Surrogate-model predictions

Compound	System	Method	Remark	+2/+1 thermodynamic level (from VBM) [eV]
α-Al2O3	S substituting for O with the Y_Al substitutional defect as its nearest neighbour	ML-estimated HSE06	shallow levels aren't counted	1.84